Estimates, from a fitted model

Columns: ML-estimated mean atomic volume [Å³ per atom]; ML-estimated thermal conductivity [W/m·K]
Rb2TeF6: 18.1, 0.81
Nb0.97Ta0.03: 18.1, 45.1
RbEr2Ag4BiSe7: 25, 0.349
Ce4H7NO2I2: 16.7, 2.13
Mo3GeN: 13.2, 13.8
copper(I) fluoride: 13.4, 2.26
NiAs3O6: 13.7, 2.80
V2.97Zr0.03Ge: 13.7, 14.7
Mg2MoBr2O3: 18.5, 4.90
YbPdB4: 10.3, 21.2
Li13Y21Cu6: 26, 17.6
SiPRu: 14.2, 13.4
K2Pr2NiS2O11: 13.5, 2.05
Mn2Ag3O4: 12.9, 3.15
PbBePO4: 12.4, 2.37
Bi2S3O9: 14.6, 1.49